Estimates from a network trained on simulations for known or invented materials

We ran ML-HSE06+SOC on a ZnSe/AlAsP (12.5% P) heterostructure (substrate: GaAs(001)) (remark: this method failed a lab check) and found that its hole barrier from the first layer into the second is -0.40 eV.
When a SiGe (28.125% Ge)/InGaAs (12.5% In) heterostructure (substrate: Ge(001)) is calculated with ML-HSE06+SOC (remark: this method failed a lab check), the hole barrier from the first layer into the second is 0.06 eV.
We ran ML-HSE06+SOC on an In₀.₈₁₂₅Ga₀.₁₈₇₅As₀.₃₁₂₅P₀.₆₈₇₅/AlAs heterostructure (substrate: GaAs(001)) (remark: this method failed a lab check) and found that its hole barrier from the first layer into the second is 0.42 eV.
When an InGaAs (62.5% In)/InAlSb (12.5% In) heterostructure (substrate: InAs(001)) is calculated with ML-HSE06+SOC (remark: this method failed a lab check), the hole barrier from the first layer into the second is -0.20 eV.
When AlAs0.5Sb0.5/AlP0.25Sb0.75 on GaSb(001) is calculated with ML-HSE06+SOC (remark: this method failed a lab check), the hole barrier from the first layer into the second is -0.09 eV.
We ran ML-HSE06+SOC on an In₀.₆₂₅Ga₀.₃₇₅As₀.₆₈₇₅P₀.₃₁₂₅/ZnSTe (75% Te) heterostructure (substrate: InP(001)) (remark: this method failed a lab check) and found that its hole barrier from the first layer into the second is 0.06 eV.
We ran ML-HSE06+SOC on an AlGaP (75% Al)/In₀.₀₆₂₅Ga₀.₉₃₇₅As₀.₁₈₇₅P₀.₈₁₂₅ heterostructure (substrate: GaAs(001)) (remark: this method failed a lab check) and found that its hole barrier from the first layer into the second is -0.51 eV.
When an InAlAs (81.25% In)/InGaSb (12.5% In) heterostructure (substrate: InAs₀.₇₅P₀.₂₅(110)) is calculated with ML-HSE06+SOC (remark: this method failed a lab check), the hole barrier from the first layer into the second is -0.86 eV.
When a ZnCdTe (18.75% Zn)/Cd₀.₃₁₂₅Mg₀.₆₈₇₅S₀.₁₈₇₅Te₀.₈₁₂₅ heterostructure (substrate: CdTe(001)) is calculated with ML-HSE06+SOC (remark: this method failed a lab check), the hole barrier from the first layer into the second is 0.44 eV.
When a GaAs/AlGaAs (75% Al) heterostructure (substrate: Si₀.₂₅Ge₀.₇₅(001)) is calculated with ML-HSE06+SOC (remark: this method failed a lab check), the hole barrier from the first layer into the second is 0.44 eV.
We ran ML-HSE06+SOC on an In₀.₆₈₇₅Ga₀.₃₁₂₅As₀.₆₂₅P₀.₃₇₅/In₀.₅Al₀.₀₆₂₅Ga₀.₄₃₇₅As₀.₃₁₂₅P₀.₆₈₇₅ heterostructure (substrate: In₀.₁₂₅Ga₀.₈₇₅As(001)) (remark: this method failed a lab check) and found that its hole barrier from the first layer into the second is 0.31 eV.
When an AlGaN (18.75% Al)/In₀.₂₅Al₀.₄₃₇₅Ga₀.₃₁₂₅N heterostructure (substrate: In₀.₂₅Ga₀.₇₅N(101̄0)) is calculated with ML-HSE06+SOC (remark: this method failed a lab check), the hole barrier from the first layer into the second is 0.06 eV.
We ran ML-HSE06+SOC on a GaAs/InAlSb (25% In) heterostructure (substrate: InP₀.₆₈₇₅Sb₀.₃₁₂₅(001)) (remark: this method failed a lab check) and found that its hole barrier from the first layer into the second is -0.06 eV.
When Al0.5Ga0.5As0.3125P0.6875/In0.0625Al0.75Ga0.1875As0.5P0.5 on Zn0.1875Mg0.8125S(001) is calculated with ML-HSE06+SOC (remark: this method failed a lab check), the hole barrier from the first layer into the second is 0.07 eV.
We ran ML-HSE06+SOC on a GaAsSb (12.5% Sb)/AlP heterostructure (substrate: GaAs(001)) (remark: this method failed a lab check) and found that its hole barrier from the first layer into the second is 1.16 eV.
When an AlGaSb (56.25% Al)/In₀.₆₂₅Al₀.₁₈₇₅Ga₀.₁₈₇₅As₀.₁₂₅Sb₀.₈₇₅ heterostructure (substrate: GaSb(001)) is calculated with ML-HSE06+SOC (remark: this method failed a lab check), the hole barrier from the first layer into the second is -0.26 eV.
When a Ge/SiGe (12.5% Ge) heterostructure (substrate: Si(001)) is calculated with ML-HSE06+SOC (remark: this method failed a lab check), the hole barrier from the first layer into the second is 0.93 eV.
We ran ML-HSE06+SOC on an AlGaAs (18.75% Al)/Al₀.₀₆₂₅Ga₀.₉₃₇₅As₀.₂₅P₀.₇₅ heterostructure (substrate: Si(001)) (remark: this method failed a lab check) and found that its hole barrier from the first layer into the second is 0.40 eV.
We ran ML-HSE06+SOC on an AlGaAs (50% Al)/InGaP (81.25% In) heterostructure (substrate: In₀.₉₃₇₅Al₀.₀₆₂₅P(110)) (remark: this method failed a lab check) and found that its hole barrier from the first layer into the second is 0.28 eV.
When a ZnCdSe (18.75% Zn)/Hg₀.₄₃₇₅Cd₀.₅Mg₀.₀₆₂₅Se heterostructure (substrate: Al₀.₈₁₂₅Ga₀.₁₈₇₅Sb(001)) is calculated with ML-HSE06+SOC (remark: this method failed a lab check), the hole barrier from the first layer into the second is -0.14 eV.
When an InGaAs (81.25% In)/In₀.₁₂₅Al₀.₈₇₅As₀.₅Sb₀.₅ heterostructure (substrate: GaSb(001)) is calculated with ML-HSE06+SOC (remark: this method failed a lab check), the hole barrier from the first layer into the second is 0.02 eV.
We ran ML-HSE06+SOC on In0.1875Al0.125Ga0.6875As/AlAs0.8125Sb0.1875 on InP(001) (remark: this method failed a lab check) and found that its hole barrier from the first layer into the second is 0.26 eV.
When a SiGe (31.25% Ge)/AlAsP (18.75% P) heterostructure (substrate: Si₀.₀₆₂₅Ge₀.₉₃₇₅(110)) is calculated with ML-HSE06+SOC (remark: this method failed a lab check), the hole barrier from the first layer into the second is 0.77 eV.
We ran ML-HSE06+SOC on a MgSe/AlAsSb (50% Sb) heterostructure (substrate: InP(110)) (remark: this method failed a lab check) and found that its hole barrier from the first layer into the second is -2.11 eV.
When an AlGaAs (93.75% Al)/InP heterostructure (substrate: GaSb(001)) is calculated with ML-HSE06+SOC (remark: this method failed a lab check), the hole barrier from the first layer into the second is 0.11 eV.
When an InGaAs (31.25% In)/InGaAs (50% In) heterostructure (substrate: Al₀.₀₆₂₅Ga₀.₉₃₇₅As(001)) is calculated with ML-HSE06+SOC (remark: this method failed a lab check), the hole barrier from the first layer into the second is -0.05 eV.
We ran ML-HSE06+SOC on Zn0.0625Cd0.9375Te/Zn0.1875Mg0.8125Te on CdTe(001) (remark: this method failed a lab check) and found that its hole barrier from the first layer into the second is 0.50 eV.
We ran ML-HSE06+SOC on an Al₀.₁₈₇₅Ga₀.₈₁₂₅P₀.₈₇₅Sb₀.₁₂₅/Al₀.₃₇₅Ga₀.₆₂₅As₀.₆₂₅Sb₀.₃₇₅ heterostructure (substrate: In₀.₀₄₅Ga₀.₉₅₅As(110)) (remark: this method failed a lab check) and found that its hole barrier from the first layer into the second is -0.54 eV.
When Si0.21875Ge0.78125/Si0.6875Ge0.3125 on Si0.25Ge0.75(001) is calculated with ML-HSE06+SOC (remark: this method failed a lab check), the hole barrier from the first layer into the second is 0.28 eV.
When a GaPSb (6.25% Sb)/AlP heterostructure (substrate: GaAs(110)) is calculated with ML-HSE06+SOC (remark: this method failed a lab check), the hole barrier from the first layer into the second is 0.75 eV.
We ran ML-HSE06+SOC on a GaAsSb (12.5% Sb)/MgS heterostructure (substrate: InP(001)) (remark: this method failed a lab check) and found that its hole barrier from the first layer into the second is 2.44 eV.
When an In₀.₈₇₅Al₀.₁₂₅As₀.₆₈₇₅P₀.₃₁₂₅/In₀.₀₆₂₅Al₀.₁₈₇₅Ga₀.₇₅As₀.₃₇₅P₀.₀₆₂₅Sb₀.₅₆₂₅ heterostructure (substrate: In₀.₆₈₇₅Al₀.₃₁₂₅As(001)) is calculated with ML-HSE06+SOC (remark: this method failed a lab check), the hole barrier from the first layer into the second is -0.50 eV.